Machine-learning estimates, not calculations

A-La2O3, (Al_La + Cl_O) complex by estimated HSE06 (remark: shallow levels aren't counted) -> ε(3+/+) − Ev 0.65 eV
bixbyite In2O3 (space group Ia-3), Cu on In's site next to Ti on In's site by surrogate HSE06 (remark: shallow levels aren't counted) -> ε(2+/+) − Ev 0.18 eV
4H-SiC, (Mg_Si + N_i) complex by surrogate HSE06 (remark: shallow levels aren't counted) -> ε(+/0) − Ev 0.57 eV
2H-AlN, (Cl_N + Nb_Al) complex by ML-estimated HSE06 (remark: shallow levels aren't counted) -> ε(0/-) − Ev 5.34 eV
α-Al2O3, (Cd_Al + Na_Al) complex by surrogate HSE06 (remark: shallow levels aren't counted) -> ε(-/2-) − Ev 1.72 eV
cubic AlAs, (Ge_Al + Ni_i) complex by ML-estimated HSE06 (remark: shallow levels aren't counted) -> ε(2+/+) − Ev 0.09 eV
cubic Y2O3 (space group Ia-3), (C_O + Li_i) complex by ML-estimated HSE06 (remark: shallow levels aren't counted) -> ε(5+/3+) − Ev 2.47 eV
monoclinic HfO2 (space group P21/c), (W_Hf + Co_i) complex by estimated HSE06 (remark: shallow levels aren't counted) -> ε(2+/+) − Ev 3.21 eV
monoclinic Ga2O3, (Li_Ga + N_i) complex by surrogate HSE06 (remark: shallow levels aren't counted) -> ε(-/2-) − Ev 3.69 eV
monoclinic ZrHfO4 (space group Pc), (Al_Hf + Li_i) complex, compositionally ordered alloy by ML-estimated HSE06 (remark: shallow levels aren't counted) -> ε(0/-) − Ev 5.51 eV
rutile SnO2 (space group P42/mnm), Cd on Sn's site next to P on O's site by estimated HSE06 (remark: shallow levels aren't counted) -> ε(-/2-) − Ev 2.82 eV
rhombohedral LaAlO3 (space group R-3c), W on Al's site next to interstitial Be by estimated HSE06 (remark: shallow levels aren't counted) -> ε(5+/4+) − Ev 2.58 eV
cubic CaF2 (space group Fm-3m), (Li_Ca + O_F) complex by ML-estimated HSE06 (remark: shallow levels aren't counted) -> ε(0/-) − Ev 3 eV
2H-MoS2 (space group P63/mmc), (Mn_Mo + O_S) complex by surrogate HSE06 (remark: shallow levels aren't counted) -> ε(+/0) − Ev 0.28 eV
cubic diamond (C), (Cr_C + Na_i) complex by ML-estimated HSE06 (remark: shallow levels aren't counted) -> ε(2+/+) − Ev 1.1 eV
zinc-blende SiGe (space group F-43m), K on Si's site next to P on Ge's site, an ordered alloy by ML-HSE06 (remark: shallow levels aren't counted) -> ε(-/2-) − Ev 0.8 eV
monoclinic ZnGaInO4 (space group P2/m), (As_Ga + v_Zn) complex, compositionally ordered alloy by surrogate HSE06 (remark: shallow levels aren't counted) -> ε(2+/+) − Ev 0.5 eV
tetragonal HfSiO4 (space group I41/amd), (La_Hf + H_i) complex by ML-predicted HSE06 (remark: shallow levels aren't counted) -> ε(2+/+) − Ev 0.04 eV
wurtzite GaN (space group P63mc), (C_N + Y_Ga) complex by ML-HSE06 (remark: shallow levels aren't counted) -> ε(5+/3+) − Ev 0.03 eV
cubic Sc2O3, Na on Sc's site next to interstitial Sc by ML-predicted HSE06 (remark: shallow levels aren't counted) -> ε(0/-) − Ev 5.3 eV
monoclinic ZrO2 (space group P21/c), (Ga_Zr + Ni_i) complex by ML-HSE06 (remark: shallow levels aren't counted) -> ε(2-/3-) − Ev 5.19 eV
zircon (ZrSiO4), (Ta_Zr + Si_i) complex by surrogate HSE06 (remark: shallow levels aren't counted) -> ε(-/2-) − Ev 5.92 eV
c-BN, (Fe_B + N_i) complex by surrogate HSE06 (remark: shallow levels aren't counted) -> ε(0/-) − Ev 3.28 eV
wurtzite ZnO (space group P63mc), (Li_Zn + Fe_i) complex by ML-predicted HSE06 (remark: shallow levels aren't counted) -> ε(2+/+) − Ev 0.97 eV
rutile (TiO2), (Ga_O + N_O) complex by ML-HSE06 (remark: shallow levels aren't counted) -> ε(-/2-) − Ev 2.77 eV
rocksalt MgO, (Ga_Mg + Hf_Mg) complex by ML-predicted HSE06 (remark: shallow levels aren't counted) -> ε(+/0) − Ev 5.68 eV
α-SnO (space group P4/nmm), (La_Sn + O_i) complex by ML-predicted HSE06 (remark: shallow levels aren't counted) -> ε(+/-) − Ev 0.28 eV
diamond cubic Si (space group Fd-3m), As on Si's site next to Br on Si's site by ML-estimated HSE06 (remark: shallow levels aren't counted) -> ε(2+/+) − Ev 0.51 eV
β-Si3N4, (P_Si + Cr_i) complex by surrogate HSE06 (remark: shallow levels aren't counted) -> ε(-/2-) − Ev 4.96 eV
alpha-quartz SiO2 (space group P3221), (Se_O + Sn_Si) complex by ML-predicted HSE06 (remark: shallow levels aren't counted) -> ε(0/-) − Ev 6.01 eV
zincblende CdTe, (C_Te + O_i) complex by surrogate HSE06 (remark: shallow levels aren't counted) -> ε(+/0) − Ev 0.13 eV
Cu2O (space group Pn-3m), Ca on Cu's site next to Si on Cu's site by ML-predicted HSE06 (remark: shallow levels aren't counted) -> ε(+/0) − Ev 1.21 eV